Learned estimates of DFT results for materials that may not exist (not first-principles results).

Calculations on Br4CdTl2 [Pbam] with ML-r2SCAN + SOC yield a spin-splitting parameter α of the conduction band of 0.000 eV Å.
With ML-r2SCAN + SOC, we obtain for LaNa3Pu2Te6 [C2/m] a spin-splitting parameter α of the conduction band of 0.000 eV Å.
With ML-r2SCAN + SOC, we obtain for FrHfKO3 [Cmcm] a spin-splitting parameter α of the conduction band of 0.000 eV Å.
Calculations on Ca2H8KRh [Pbcm] with ML-r2SCAN + SOC yield a spin-splitting parameter α of the conduction band of 0.000 eV Å.
Calculations on Ba3CaS4 [P4/mmm] with ML-r2SCAN + SOC yield a spin-splitting parameter α of the conduction band of 0.000 eV Å.
With ML-r2SCAN + SOC, we obtain for LaB2O4Br [P-1] a spin-splitting parameter α of the conduction band of 0.000 eV Å.
With ML-r2SCAN + SOC, we obtain for O3PdSr [R-3] a spin-splitting parameter α of the conduction band of 0.000 eV Å.
With ML-r2SCAN + SOC, we obtain for F5KN2O2Se [P21/m] a spin-splitting parameter α of the conduction band of 0.000 eV Å.
Calculations on HSc(SeO3)2 [Pnma] with ML-r2SCAN + SOC yield a spin-splitting parameter α of the conduction band of 0.000 eV Å.
With ML-r2SCAN + SOC, we obtain for La2O5Sn [P63/mmc] a spin-splitting parameter α of the conduction band of 0.000 eV Å.
Calculations on Ag3As2KNa2 [R-3m] with ML-r2SCAN + SOC yield a spin-splitting parameter α of the conduction band of 0.000 eV Å.
With ML-r2SCAN + SOC, we obtain for Rb2BaBe2F8 [R-3m] a spin-splitting parameter α of the conduction band of 0.000 eV Å.
With ML-r2SCAN + SOC, we obtain for Cs3SiTe3 [C2/c] a spin-splitting parameter α of the conduction band of 0.000 eV Å.
With ML-r2SCAN + SOC, we obtain for BaSnS3 [C2/c] a spin-splitting parameter α of the conduction band of 0.000 eV Å.
Calculations on GeLi2MgSe4 [P21] with ML-r2SCAN + SOC yield a spin-splitting parameter α of the conduction band of 0.070 eV Å.
With ML-r2SCAN + SOC, we obtain for Mo8H32C24SN8 [P-1] a spin-splitting parameter α of the conduction band of 0.000 eV Å.